Surrogate-model predictions

- L12 Ni3Si(110) grown on rhombohedral CaMgC2O6(10-11): ML-predicted r²SCAN+rVV10 (remark: this method failed a lab check: work of separation) separation work 0.96 J/m²